| crystal | space group | case | theory | remark | result |
|---|---|---|---|---|---|
| CH6ITlO | Pm | - | ML-r2SCAN+rVV10 | - | effective hole mass 0.86 mₑ |
| W3Sb–amorphous HfO2 interface, with 7 O/nm² at the interface | - | - | ML-r2SCAN meta-GGA | a learned potential made the glass | unrelaxed W_sep 2.04 J m⁻² |
| tetragonal AlInP2(001) [zincblende (100)]/tetragonal Si3Ge(112) [diamond structure (110)] heterointerface | - | - | ML-r2SCAN+rVV10 with HSE06 band edges | - | band offset VBM(AlInP2) − VBM(Si3Ge) -0.83 eV |
| K3NaNi4Si4O14 | P312 | - | ML-r2SCAN+U | - | B0 117 GPa |
| SrHf–amorphous HfSiO4 interface | - | - | ML-r2SCAN meta-GGA | a learned potential made the glass | unrelaxed W_sep 2.48 J m⁻² |
| rhombohedral RbTbSe2(10-14) with a γ-Li3PO4(110) overlayer | - | - | ML-r2SCAN+rVV10 | this method failed a lab check | work of separation per unit area 0.55 J m⁻² |
| tetragonal ThGe2 | I41/amd | (001) facet | ML-DFT (PBEsol) | - | γ_surf 0.94 J m⁻² |
| tetragonal Ti3Ge2Si2Se | I-4m2 | - | ML-r2SCAN meta-GGA | - | B0 124 GPa |
| cubic GaFe4Sb12 | Im-3 | diffusion of interstitial Sb, path: the easiest | ML-r2SCAN+rVV10 on a learned potential's paths | - | migration barrier Em 0.65 eV |
| trigonal Pt14Pd7Ag6Ga3 | P3m1 | - | ML-r2SCAN meta-GGA | - | intraband plasma frequency 4.27 eV |
| monoclinic Ag3CeF7 | Cm | - | ML-r2SCAN meta-GGA | - | effective hole mass 12.2 mₑ |
| tetragonal Ga2MgTe4 | I-4 | temperature: 300 | ML-r2SCAN meta-GGA | - | isotopically pure average lattice thermal conductivity at room temperature (r2SCAN, BTE) 4.3 W/m-K |
| monoclinic CePbRb2O4 | P2/m | - | ML-r2SCAN+rVV10 | - | electron effective mass m* 21.6 mₑ |
| cubic GaIn3P4 | P-43m | Ba-for-In substitution | ML-r2SCAN with HSE06 band edges | further charges may be stable | E(0/−1) - E_VBM 0.33 eV |
| monoclinic Sr2GeSb2 | P21/c | - | ML-r2SCAN+rVV10 | - | shear modulus μ 23.7 GPa |
| orthorhombic Cr4Zn4Rb3KCl24 | Imm2 | - | ML-r2SCAN+U+rVV10 | - | electron effective mass m* 8.0 mₑ |